Ca3B2N4 (space group Pnnm, no. 58), holmium-for-calcium substitution; ML-r²SCAN with HSE06 band edges (remark: further charges may be stable; 4f levels left out); transition level above valence band (+1/0) 3.30 eV
Y2(CN2)3 (yttrium carbodiimide) (space group R-3c, no. 167); ML-r2SCAN meta-GGA; electronic permittivity by r2SCAN 3.47
Lu3ZrO (space group Pm-3m, no. 221); ML-r²SCAN+rVV10; formation energy -1.15 eV/atom
silicon triboride (010) covered by PtAl(100); ML-r²SCAN+rVV10 (remark: this method failed a lab check); work of separation 2.62 J/m²
Tl3Co2Cl8 (space group P-1); ML-r²SCAN+U+rVV10; formation energy -0.98 eV/atom
ordered CdTe0.75S0.25(120) (space group Pmn21, no. 31); ML-r²SCAN+rVV10; surface energy 0.36 J/m2
R-3m KLaO2(10-14) on Pbcn BiVO4(010); ML-r²SCAN+rVV10 (remark: this method failed a lab check); work of separation 0.81 J/m²
film of a-Y0.6Si0.4O1.7 on gallium nitride; ML-r²SCAN with hybrid band edges (remark: a learned potential made the glass; this method failed a lab check); electron barrier 2.50 eV